Approximate values from a learned model.

| formula | symmetry | system | functional | enthalpy of dissolution of the solute from its elemental form [eV] |
|---|---|---|---|---|
| ruthenium metal | #191 | dilute-limit Sc incorporation | ML-r²SCAN | -0.21 |
| hafnium | #194 | dilute-limit Mg incorporation | ML-r²SCAN | 0.38 |
| bismuth | #12 | dilute-limit Cu incorporation | ML-r2SCAN+rVV10 | 1.14 |
| platinum | - | dilute-limit Sn incorporation | ML-r²SCAN | -1.45 |